Surrogate-model predictions

compound & space group & system & theory & E$_{b}$ (positive if bound) for Ag$_{\mathrm{Hf}}^{•}$ + Lu$_{\mathrm{Hf}}^{×}$ → (Ag$_{\mathrm{Hf}}$-Lu$_{\mathrm{Hf}}$)$^{•}$ [eV] \\
\hline
monoclinic HfO$_{2}$ & P2$_{1}$/c & pair made of silver incorporated on the hafnium sublattice and lutetium incorporated on the hafnium sublattice & ML-predicted HSE06 hybrid DFT & 0.71 \\